Calculated results with some random noise added

## cubic BAs [F-43m], As on B's site next to As on B's site
approximate hybrid DFT (HSE06) results
(+/0) level relative to the valence band maximum: 0.67 eV

## 4H-silicon carbide, beryllium-beryllium pair (Be(Si)–Be(Si))
approximate hybrid DFT (HSE06) results
remark: Be_Si–Be_Si can rearrange into a lower defect
(2-/3-) level relative to the valence band maximum: 1.33 eV

## α-alumina [R-3c], fluorine-hafnium pair (F(O)–Hf(Al))
approximate hybrid DFT (HSE06) results
(2+/+) level relative to the valence band maximum: 6.44 eV

## m-hafnium oxide, fluorine-sulfur pair (F(O)–S(O))
approximate hybrid DFT (HSE06) results
remark: a level of F_O–S_O may be missing
(+/-) level relative to the valence band maximum: 4.87 eV

## monoclinic zirconia [P21/c], hafnium-lanthanum pair (Hf(Zr)–La(Zr))
approximate hybrid DFT (HSE06) results
remark: the host may rearrange around Hf_Zr–La_Zr(+1)
(+/0) level relative to the valence band maximum: 0.46 eV

## Si (silicon), antimony-selenium pair (Sb(Si)–Se(Si))
approximate hybrid DFT (HSE06) results
(2+/+) level relative to the valence band maximum: -0.81 eV

## zircon-type hafnium silicate, phosphorus-yttrium pair (P(Si)–Y(Hf))
approximate hybrid DFT (HSE06) results
remark: some electrons of P_Si–Y_Hf(-4) may be the host's own; P_Si–Y_Hf(-4) may not be converged
(2-/4-) level relative to the valence band maximum: 6.51 eV

## ordered Hf0.5Zr0.5O2 [Pc], aluminum-lanthanum pair (Al(Zr)–La(Zr)), compositionally ordered alloy
approximate hybrid DFT (HSE06) results
remark: the host may rearrange around Al_Zr–La_Zr(0)
(0/2-) level relative to the valence band maximum: 1.1 eV

## β-gallium oxide [C2/m], sulfur-zinc pair (S(O)–Zn(Ga))
approximate hybrid DFT (HSE06) results
(3+/+) level relative to the valence band maximum: 1.67 eV

## molybdenite (molybdenum disulfide) [P63/mmc], phosphorus-tantalum pair (P(S)–Ta(Mo))
approximate hybrid DFT (HSE06) results
(-/2-) level relative to the valence band maximum: 1.01 eV

## C-type scandium oxide, hydrogen interstitial
approximate hybrid DFT (HSE06) results
(+/-) level relative to the valence band maximum: 3.92 eV

## AlN (aluminum nitride), silicon-vacancy pair (Si(Al)–V(N))
approximate hybrid DFT (HSE06) results
remark: Si_Al–v_N(-4) may not be converged
(3-/4-) level relative to the valence band maximum: 5.65 eV

## β-silicon nitride, boron-silicon pair (B(Si)–Si(N))
approximate hybrid DFT (HSE06) results
remark: B_Si–Si_N(0) can rearrange into a lower defect; B_Si–Si_N can rearrange into a lower defect
(+/0) level relative to the valence band maximum: 2.43 eV

## 2H-WSe2 [P63/mmc], Cl on Se's site next to a vacancy of Se
approximate hybrid DFT (HSE06) results
(0/-) level relative to the valence band maximum: 1.06 eV

## sinoite (disilicon dinitride oxide), carbon-vacancy pair (C(N)–V(O))
approximate hybrid DFT (HSE06) results
(0/-) level relative to the valence band maximum: 2.94 eV

## wurtzite BeO [P63mc], Li on Be's site next to a vacancy of O
approximate hybrid DFT (HSE06) results
remark: Li_Be–v_O(-3) is lower with its parts further apart; some electrons of Li_Be–v_O(-4) may be the host's own; Li_Be–v_O(-4) has rearranged away from the named sites; Li_Be–v_O(-4) may not be converged
(3-/4-) level relative to the valence band maximum: 9.32 eV

## α-quartz silica [P3221], sulfur-sulfur pair (S(O)–S(O))
approximate hybrid DFT (HSE06) results
remark: at or just beyond a band edge in HSE06
(0/-) level relative to the valence band maximum: 8.29 eV